These calculated values have been blurred a little, so none is exact.

Approximate r2SCAN+rVV10 | an orthorhombic Sb2Se3(100)/orthorhombic CaZrO3(001) junction | work of separation | 0.8 J/m^2
Entry for a trigonal HfS2(0001)/tetragonal Ba4As2O(001) junction: approximate r2SCAN+rVV10 work of separation = 0.7 J/m^2.
Modelling Re(0001)/Mg2SiO4(100) (remark: this method failed a lab check: a work of adhesion's change between two substrates) with approximate r2SCAN+rVV10, one finds that the work of separation is about 0.9 J/m^2.
For a system consisting of a monoclinic Pt6Si5(001)/rhombohedral MoB2(01-12) junction, the approximate r2SCAN+rVV10 work of separation is 3.63 J/m^2.
With exchange and correlation described by approximate r2SCAN+rVV10, the work of separation for a full-Heusler Co2FeAl(100)/NaCl-type ThP(100) junction is 3.71 J/m^2.
When a NaCl-type TbAs(100)/cubic GaP(110) junction (remark: this method failed a lab check: work of separation) is treated with approximate r2SCAN+rVV10, the work of separation is about 0.94 J/m^2.
The approximate r2SCAN+rVV10 result for the work of separation of a cubic Cu3Au(110)/orthorhombic CaNb2O4(010) junction (remark: this method failed a lab check: work of separation) is 0.96 J/m^2.
For a cubic Cu3Au(100)/trigonal HfS2(0001) junction (remark: this method failed a lab check: work of separation), we find the approximate r2SCAN+rVV10 work of separation to be about 1.54 J/m^2.
Based on approximate r2SCAN+rVV10, the work of separation for an orthorhombic Sb2S3(100)/cubic YNiBi(110) junction is estimated at 1.3 J/m^2.
Note that the approximate r2SCAN+rVV10 work of separation for P63/mmc AlTi4N3(0001) on Pa-3 PdSb2(111) is 4.1 J/m^2.
The work of separation for a cubic PbS(100)/tetragonal SnO2(100) junction, according to approximate r2SCAN+rVV10, is about 0.54 J/m^2.
The short answer is that the approximate r2SCAN+rVV10 work of separation for a cubic ZnSe(110)/orthorhombic Ge2ON2(110) junction is 1.09 J/m^2.
The short answer is that the approximate r2SCAN+rVV10 work of separation for a hexagonal WSe2(0001)/tetragonal BaCu2O2(100) junction is about 0.61 J/m^2.
Method: approximate r2SCAN+rVV10; property: work of separation; structure: a hexagonal Li3As(0001)/hexagonal CdSe(0001)A junction; value: 1.37 J/m^2.
When P63/mmc Ti3Al(0001) on Pmc21 ScAlN2(100) [wurtzite (11-20)] (remark: this method failed a lab check: work of separation) is treated with approximate r2SCAN+rVV10, the work of separation is about 3.06 J/m^2.
For a hexagonal Ti2InN(0001)/orthorhombic SrCO3(001) junction (remark: this method failed a lab check: work of separation), we find the approximate r2SCAN+rVV10 work of separation to be about 0.5 J/m^2.
